Compound & Functional & Electron barrier [eV] \\
\hline
CuAu(101)/BeO(11$\bar{2}$0) stack & ML-r2SCAN+rVV10 with HSE06 band edges & 5.47 \\
Zn(0001)/MgO(001) stack & ML-r2SCAN+rVV10 with HSE06 band edges & 3.57 \\
Pd(001)/CaTiO$_{3}$(001) stack & ML-r2SCAN+rVV10 with HSE06 band edges & 0.73 \\
Rh(001) on CaMoO4(112) (scheelite structure) & ML-r2SCAN+rVV10 with HSE06 band edges & 1.05 \\